Approximate values from a learned model for possibly hypothetical materials (not calculations)

Al3 Rh4 Si1 Sr2 in P-4m2 / ML-DFT (r2SCAN) / imaginary part of the dielectric constant due to interband transitions at 0.5 eV: 67
MgTaZnSn2 in Cmcm / ML-DFT (r2SCAN) / imaginary part of the dielectric constant due to interband transitions at 0.5 eV: 41.6
Pd1 Se4 V1 in R-3m / ML-DFT (r2SCAN) / imaginary part of the dielectric constant due to interband transitions at 0.5 eV: 23.1
Ba1 Ca2 Ga1 La1 in P4/mmm / ML-DFT (r2SCAN) / imaginary part of the dielectric constant due to interband transitions at 0.5 eV: 39.2
InIr4Te8 in F-43m / ML-DFT (r2SCAN) / imaginary part of the dielectric constant due to interband transitions at 0.5 eV: 18.6
Cu6 Pd1 Y2 in Pma2 / ML-DFT (r2SCAN) / imaginary part of the dielectric constant due to interband transitions at 0.5 eV: 100
Ba3 In2 Rh7 in R-3m / ML-DFT (r2SCAN) / imaginary part of the dielectric constant due to interband transitions at 0.5 eV: 64
Hf5Ru4Ca in P4/mmm / ML-DFT (r2SCAN) / imaginary part of the dielectric constant due to interband transitions at 0.5 eV: 46